Machine-learning estimates, not calculations

{"compound": "HfO2", "space_group": "P21/c", "system": "silicon migration by the vacancy mechanism, monoclinic, on O's site, paired with a vacancy of O, charge +2", "method": "estimated HSE06", "rate-limiting migration barrier [eV]": 2.73}
{"compound": "rutile SnO2", "system": "complex of substitutional O on the Sn site and substitutional Sb on the Sn site at nearest-neighbour separation", "method": "ML-predicted HSE06", "neutral complex dissociation energy [eV]": 0.95}